Machine-learning estimates, not calculations

Task: estimate the estimated HSE06 result for V$_{Zn}$–Co$_{i}$ in InGaZnO$_{4}$ (P2/m, No. 10) (compositionally ordered alloy).
Answer: pairing energy (neutral defects, positive = bound) 5.9 eV

Q: What does estimated HSE06 give for P$_{O}$–N$_{i}$ in monoclinic HfO$_{2}$?
A: The pairing energy (P$_{O}$′ + N$_{i}^{•}$ → (P$_{O}$-N$_{i}$)$^{×}$, positive = bound) is 2.05 eV.